According to ML-DFT-r2SCAN, a (001)-oriented ordered Y9Zn7.5Cd0.5Pd surface [Immm, #71] has an energy of adsorption of NH3 (r²SCAN meta-GGA) of -1.0 eV.